{"compound": "OsNi2Mo", "space_group": "Pmmn", "method": "ML-r2SCAN", "bulk modulus K [GPa]": 295}
{"compound": "Y6Ni2Ba3", "space_group": "R-3m", "method": "ML-r²SCAN+rVV10", "predicted bandgap [eV]": 0.00}